Machine-learning estimates, not calculations

| compound | space group | system | theory | remark | result |
|---|---|---|---|---|---|
| diamond cubic elemental silicon | - | O<sub>Si</sub>–Ge<sub>Si</sub> center | ML-predicted HSE06 | - | association energy (> 0 is attractive) for (Ge<sub>Si</sub>–O<sub>Si</sub>) (q = +2) formed from Ge<sub>Si</sub> (q = 0) + O<sub>Si</sub> (q = +2) 0.25 eV |
| corundum (aluminum(III) oxide) | - | Sn<sub>Al</sub>–Ge<sub>Al</sub> center | surrogate HSE06 | - | association energy (> 0 is attractive) for (Ge<sub>Al</sub>–Sn<sub>Al</sub>) (q = -4) formed from Ge<sub>Al</sub> (q = -3) + Sn<sub>Al</sub> (q = -1) -0.19 eV |
| carborundum (SiC) | P6<sub>3</sub>mc | diffusion of interstitial Ru, 4H, q = +3 | surrogate r2SCAN | - | migration barrier 2.87 eV |
| YF3 | Pnma | Ga migration by the interstitial mechanism, orthorhombic, charge +3 | ML-estimated r2SCAN | - | migration barrier 1.63 eV |
| wurtzite GaN | P63mc | interstitial Ga next to interstitial Li | ML-estimated HSE06 | shallow levels aren't counted | (4+/2+) transition level below the conduction band 1.66 eV |
| w-aluminium nitride | - | Na<sub>Al</sub>–Ba<sub>Al</sub> center | ML-predicted HSE06 | shallow levels aren't counted | (+/0) donor level above the valence band 1.14 eV |
| monoclinic hafnium(IV) oxide | - | W<sub>Hf</sub>–Ti<sub>Hf</sub> center | ML-HSE06 | shallow levels aren't counted | (0/−) acceptor level above the valence band 3.81 eV |
| β-gallium sesquioxide | - | Li<sub>i</sub>–H<sub>i</sub> center | estimated HSE06 | - | association energy (> 0 is attractive) for (H<sub>i</sub>–Li<sub>i</sub>) (q = 0) formed from H<sub>i</sub> (q = +1) + Li<sub>i</sub> (q = +1) + 2 e⁻ 0.03 eV |
| cubic Y2O3 | Ia-3 | Cl on O's site next to Mg on Y's site | estimated HSE06 | shallow levels aren't counted | (3+/2+) triple donor level above the valence band 0.23 eV |
| baddeleyite (zirconium(IV) oxide) | - | Cu<sub>i</sub>–Ti<sub>Zr</sub> center | ML-estimated HSE06 | - | association energy (> 0 is attractive) for (Ti<sub>Zr</sub>–Cu<sub>i</sub>) (q = -2) formed from Ti<sub>Zr</sub> (q = -1) + Cu<sub>i</sub> (q = -1) 0.26 eV |
| ordered Hf<sub>0.5</sub>Zr<sub>0.5</sub>O<sub>2</sub> | Pc | Vac<sub>Zr</sub>–Fe<sub>Hf</sub> center, an ordered alloy | ML-predicted HSE06 | shallow levels aren't counted | (2−/3−) triple acceptor level above the valence band 2.05 eV |
| zinc-blende GaAs | F-43m | C on As's site next to interstitial Cl | ML-estimated HSE06 | - | association energy (> 0 is attractive) for (C<sub>As</sub>–Cl<sub>i</sub>) (q = 0) formed from C<sub>As</sub> (q = -1) + Cl<sub>i</sub> (q = +1) 0.9 eV |
| α-quartz silicon(IV) oxide | - | Y<sub>Si</sub>–As<sub>Si</sub> center | ML-HSE06 | shallow levels aren't counted | (2+/+) double donor level above the valence band 0.18 eV |